Approximate values from a learned model for real and hypothetical materials (not calculations).

formula  theory  remark  estimated optical gap E_opt from Tauc extrapolation [eV]
amorphous Cu74Al26 oxide  ML-r2SCAN with HSE06's shift  a learned potential made the glass; this method failed a lab check  3.4
Al₀.₇₁Si₀.₂₂Hf₀.₀₇O₀.₈₇₅N₀.₅₁₄ glass  ML-r2SCAN with HSE06's shift  a learned potential made the glass; this method failed a lab check  4.7
glassy Ag₇₂Si₂₈  ML-r2SCAN with HSE06's shift  a learned potential made the glass; this method failed a lab check  1.8
Ta₅₁Ge₂₀S₂₉ glass  ML-r2SCAN with HSE06's shift  a learned potential made the glass; this method failed a lab check  2.5
67.4ZrO₂·19.6SiO₂·8.7La₂O₃·4.3HfO₂ glass  ML-r2SCAN with HSE06's shift  a learned potential made the glass; this method failed a lab check  5.3
amorphous Ta47Mg38Nb15 oxide  ML-r2SCAN with HSE06's shift  a learned potential made the glass; this method failed a lab check  4.6
(ZrO₂)₀.₉₅₈(Al₂O₃)₀.₀₄₂ glass  ML-r2SCAN with HSE06's shift  a learned potential made the glass; this method failed a lab check  5.1
Ta₁₂P₂₃Se₆₅ glass  ML-r2SCAN with HSE06's shift  a learned potential made the glass; this method failed a lab check  1.5